Estimated by a model fitted to DFT

## Po(100) [Pm-3m] on a BaTiO3(11-20) [R3m] substrate
ML-r2SCAN+rVV10 results
remark: this method failed a lab check: work of separation
work of separation: 0.52 J m⁻²

## Au(111) [Fm-3m] on a HfTe2(0001) [P-3m1] substrate
ML-r2SCAN+rVV10 results
work of separation: 0.74 J m⁻²

## Pd(001) deposited on orthorhombic perovskite-type NaTaO3(001)
ML-r2SCAN+rVV10 results
remark: this method failed a lab check: a work of adhesion's change between two substrates
work of separation: 1.1 J m⁻²

## P63/mmc Ti2GaC(0001) on R-3c LaAlO3(10-14)
ML-r2SCAN+rVV10 results
remark: this method failed a lab check: work of separation
work of separation: 2.48 J m⁻²

## Zr(0001) on Ni2Si(101) (Co2Si structure)
ML-r2SCAN+rVV10 results
remark: this method has passed no lab check, and failed one on pairs that react
work of separation: 4.35 J m⁻²

## CaBr2(100) [Pnnm] on an Y2SiO5(10-1) [C2/c] substrate
ML-r2SCAN+rVV10 results
work of separation: 0.79 J m⁻²

## InF3(10-14) [R-3c] on a Cs2ZrCl6(110) [Fm-3m] substrate
ML-r2SCAN+rVV10 results
work of separation: 0.57 J m⁻²

## Pb(001) deposited on MnP-type PtSi(011)
ML-r2SCAN+rVV10 results
remark: this method has passed no lab check, and failed one on pairs that react
work of separation: 1.35 J m⁻²

## P63/mmc BN(0001) on Fm-3m Cs2PtCl6(111)
ML-r2SCAN+rVV10 results
work of separation: 0.29 J m⁻²

## TaAs(103) [I41md] on an YGe3(001) [Cmcm] substrate
ML-r2SCAN+rVV10 results
work of separation: 1.68 J m⁻²

## ZnS(110) [F-43m] on a GeTe(110) [Fm-3m] substrate
ML-r2SCAN+rVV10 results
work of separation: 0.29 J m⁻²

## Dy(10-10) [P63/mmc] on an YB12(110) [Fm-3m] substrate
ML-r2SCAN+rVV10 results
work of separation: 4.47 J m⁻²

## Hf5Al3N(10-10) [P63/mcm] on a CaSnO3(001) [Pnma] substrate
ML-r2SCAN+rVV10 results
remark: this method failed a lab check: work of separation
work of separation: 3.46 J m⁻²

## I41/amd ScVO4(100) on P42/mnm TiO2(110)
ML-r2SCAN+rVV10 results
work of separation: 0.82 J m⁻²

## Rh(001) deposited on Sr-ended orthorhombic perovskite-type SrHfO3(010)
ML-r2SCAN+rVV10 results
remark: this method failed a lab check: a work of adhesion's change between two substrates
work of separation: 1.31 J m⁻²

## TiSe2(0001) [P-3m1] on a SiC(110) [F-43m] substrate
ML-r2SCAN+rVV10 results
remark: this method failed a lab check: work of separation
work of separation: 0.46 J m⁻²

## CaAg(010) [Cmcm] on a LiF(100) [Fm-3m] substrate
ML-r2SCAN+rVV10 results
remark: this method failed a lab check: work of separation
work of separation: 0.47 J m⁻²

## Pb(111) [Fm-3m] on a ZrO2(101) [P42/nmc] substrate
ML-r2SCAN+rVV10 results
remark: this method failed a lab check: work of separation
work of separation: 0.58 J m⁻²

## NdOCl(001) [P4/nmm] on a NbFeSb(110) [F-43m] substrate
ML-r2SCAN+rVV10 results
work of separation: 0.64 J m⁻²

## Pd7Se2(001) [P21/c] on a NaBr(110) [Fm-3m] substrate
ML-r2SCAN+rVV10 results
remark: this method failed a lab check: work of separation
work of separation: 0.5 J m⁻²

## Ta2B(101) [I4/mcm] on a Cu(111) [Fm-3m] substrate
ML-r2SCAN+rVV10 results
work of separation: 3.68 J m⁻²

## Fm-3m LaP(100) on I-42m Cu2CdSnTe4(101)
ML-r2SCAN+rVV10 results
work of separation: 0.82 J m⁻²

## La(111) [Fm-3m] on a Sc2C(0001) [P-3m1] substrate
ML-r2SCAN+rVV10 results
work of separation: 1.9 J m⁻²

## Li(100) [Im-3m] on a LaAlO3(11-20) [R-3c] substrate
ML-r2SCAN+rVV10 results
remark: this method failed a lab check: work of separation
work of separation: 1.21 J m⁻²